Estimates from a network trained on simulations for real and hypothetical materials (not simulated directly)

With ML-DFT (r2SCAN), we obtain for rhombohedral Ru3Sn4 (R-3m, no. 166) an ε_2^inter(1 eV) of 25.3.

Calculations on monoclinic Nb8W2Mn (C2/m, no. 12) with ML-DFT (r2SCAN) yield an ε_2^inter(1 eV) of 53.0.

Calculations on monoclinic AgB4TeSe2 (P2/m, no. 10) with ML-DFT (r2SCAN) yield an ε_2^inter(1 eV) of 3.94.

Calculations on hexagonal SrCa10Al5RhAu2 (P-6, no. 174) with ML-DFT (r2SCAN) yield an ε_2^inter(1 eV) of 30.2.

With ML-r²SCAN+rVV10, we obtain for rhombohedral InSnTe2 (R3m, no. 160) an ε_2^inter(1 eV) of 9.4.

Calculations on LaGa3Cu4Si3Ir3Pb3 (P3m1) with ML-DFT (r2SCAN) yield an ε_2^inter(1 eV) of 30.5.

Calculations on InPd6Au5 (Cmmm) with ML-DFT (r2SCAN) yield an ε_2^inter(1 eV) of 30.9.

With ML-DFT (r2SCAN), we obtain for orthorhombic YOs3Si2 (Imma, no. 74) an ε_2^inter(1 eV) of 35.3.

Calculations on orthorhombic YCaB4 (Immm, no. 71) with ML-DFT (r2SCAN) yield an ε_2^inter(1 eV) of 7.2.

Calculations on tetragonal Ti3AlAu2 (P4/mmm, no. 123) with ML-DFT (r2SCAN) yield an ε_2^inter(1 eV) of 30.5.

With ML-DFT (r2SCAN), we obtain for trigonal Ca3LaCo8 (P3m1, no. 156) an ε_2^inter(1 eV) of 41.5.

Calculations on MnTaTi (Imma) with ML-DFT (r2SCAN) yield an ε_2^inter(1 eV) of 39.3.

With ML-DFT (r2SCAN), we obtain for rhombohedral La3Rh7Pt2 (R-3m, no. 166) an ε_2^inter(1 eV) of 52.6.

Calculations on orthorhombic La2AuIn3 (Pmm2, no. 25) with ML-DFT (r2SCAN) yield an ε_2^inter(1 eV) of 27.2.

With ML-DFT (r2SCAN), we obtain for tetragonal TiCuAs (I4mm, no. 107) an ε_2^inter(1 eV) of 29.9.

With ML-DFT (r2SCAN), we obtain for CoIr7 (Fm-3m) an ε_2^inter(1 eV) of 60.

Calculations on Ca3Er2Mg10In15 (P63/mmc) with ML-DFT (r2SCAN) yield an ε_2^inter(1 eV) of 62.

With ML-r²SCAN+rVV10, we obtain for cubic TaVCr4 (F-43m, no. 216) an ε_2^inter(1 eV) of 29.8.

Calculations on tetragonal BaScMg6 (P4/mmm, no. 123) with ML-DFT (r2SCAN) yield an ε_2^inter(1 eV) of 31.7.

Calculations on trigonal Ta2STe2 (P-3m1, no. 164) with ML-r²SCAN+rVV10 yield an ε_2^inter(1 eV) of 16.5.

With ML-DFT (r2SCAN), we obtain for trigonal Y3Mg4TaNi2Ge3 (P3m1, no. 156) an ε_2^inter(1 eV) of 22.3.

With ML-DFT (r2SCAN), we obtain for rhombohedral Fe5In (R32, no. 155) an ε_2^inter(1 eV) of 28.7.

Calculations on tetragonal BaGd2Mn2O7 (I4/mmm, no. 139) with ML-r²SCAN+U yield an ε_2^inter(1 eV) of 4.76.

Calculations on ZnPtAl5 (P4/mmm) with ML-DFT (r2SCAN) yield an ε_2^inter(1 eV) of 45.9.

Calculations on Zr2TiAgN (P4/mmm) with ML-DFT (r2SCAN) yield an ε_2^inter(1 eV) of 27.2.

Calculations on tetragonal HfTiIr4Zn2 (P4/mmm, no. 123) with ML-DFT (r2SCAN) yield an ε_2^inter(1 eV) of 42.0.

With ML-DFT (r2SCAN), we obtain for tetragonal TbRuZn2 (I4/mmm, no. 139) an ε_2^inter(1 eV) of 15.2.

Calculations on Ni4Cu5Al (C2/m) with ML-DFT (r2SCAN) yield an ε_2^inter(1 eV) of 34.6.

Calculations on orthorhombic Ru3PdRh4 (Pmmm, no. 47) with ML-DFT (r2SCAN) yield an ε_2^inter(1 eV) of 99.

With ML-DFT (r2SCAN), we obtain for orthorhombic TiGa3Si2 (Cmc21, no. 36) an ε_2^inter(1 eV) of 45.2.

Calculations on monoclinic Ti3NbC (C2/m, no. 12) with ML-DFT (r2SCAN) yield an ε_2^inter(1 eV) of 41.0.

With ML-DFT (r2SCAN), we obtain for tetragonal ordered Sr0.2Ba0.8Ni (P4/mmm, no. 123) an ε_2^inter(1 eV) of 22.9.